Neural-network predictions for possibly hypothetical materials (not calculations).

Compound, Method, Remark, Result
"In0.8125Al0.1875As0.1875P0.8125/Al0.4375Ga0.5625As0.4375Sb0.5625, coherently strained to (110)-oriented InAs", ML-HSE06 + SOC, this method failed a lab check, valence band discontinuity ΔEv (positive if higher in In0.8125Al0.1875As0.1875P0.8125) -0.55 eV
"HgxMg1−xTe (x = 0.1875)/Cd0.8125Mg0.1875Se0.25Te0.75, coherently strained to (001)-oriented Hg0.375Cd0.625Te", ML-HSE06 + SOC, this method failed a lab check, valence band discontinuity ΔEv (positive if higher in Hg0.1875Mg0.8125Te) -0.22 eV
"AlxGa1−xN (x = 0.8125)/InxGa1−xN (x = 0.0625), coherently strained to (0001)-oriented ZnO", ML-HSE06 + SOC, this method failed a lab check, valence band discontinuity ΔEv (positive if higher in Al0.8125Ga0.1875N) -0.40 eV
"AlxGa1−xSb (x = 0.8125)/Hg0.3125Cd0.625Mg0.0625Se0.0625Te0.9375, coherently strained to (001)-oriented CdTe", ML-HSE06 + SOC, this method failed a lab check, valence band discontinuity ΔEv (positive if higher in Al0.8125Ga0.1875Sb) 0.37 eV
"indium arsenide/In0.75Ga0.25As0.75Sb0.25, coherently strained to (001)-oriented GaSb", ML-HSE06 + SOC, this method failed a lab check, valence band discontinuity ΔEv (positive if higher in InAs) -0.23 eV
Al0.375Ga0.625As/Si0.125Ge0.875 on Ge(001), ML-HSE06 + SOC, this method failed a lab check, valence band discontinuity ΔEv (positive if higher in Al0.375Ga0.625As) -0.70 eV
"GaAs1−xSbx (x = 0.5)/In0.5Al0.3125Ga0.1875As, coherently strained to (001)-oriented InP", ML-HSE06 + SOC, this method failed a lab check, valence band discontinuity ΔEv (positive if higher in GaAs0.5Sb0.5) 0.55 eV
GaP0.6875Sb0.3125/Al0.125Ga0.875As on GaP(001), ML-HSE06 + SOC, this method failed a lab check, valence band discontinuity ΔEv (positive if higher in GaP0.6875Sb0.3125) 0.33 eV
"zinc selenide/GaAs1−xSbx (x = 0.1875), coherently strained to (001)-oriented GaAs0.875Sb0.125", ML-HSE06 + SOC, this method failed a lab check, valence band discontinuity ΔEv (positive if higher in ZnSe) -1.12 eV
In0.25Ga0.75As0.8125P0.1875/GaAs on Ge(110), ML-HSE06 + SOC, this method failed a lab check, valence band discontinuity ΔEv (positive if higher in In0.25Ga0.75As0.8125P0.1875) 0.02 eV
"gallium antimonide/In0.0625Al0.25Ga0.6875Sb, coherently strained to (001)-oriented GaAs0.3125Sb0.6875", ML-HSE06 + SOC, this method failed a lab check, valence band discontinuity ΔEv (positive if higher in GaSb) 0.08 eV
"AlxGa1−xSb (x = 0.5625)/InxAl1−xP (x = 0.6875), coherently strained to (001)-oriented InP", ML-HSE06 + SOC, this method failed a lab check, valence band discontinuity ΔEv (positive if higher in Al0.5625Ga0.4375Sb) 1.13 eV